Surrogate-model predictions

According to ML-estimated HSE06, a complex of the Mn_Hf substitutional defect and substitutional Ti on the Hf site at nearest-neighbour separation in monoclinic HfO2 (remark: shallow levels aren't counted) has a transition level below conduction band (+1/0) of 4.6 eV.